Pd₁₅Fe₃In₄Ti₂ (R3m) was studied in ML-DFT (r2SCAN), where its interband contribution to ε2 at 2 eV equals 25.
Within ML-DFT (r2SCAN), MoSc (P4/nmm) is found to have an interband contribution to ε2 at 2 eV of 23.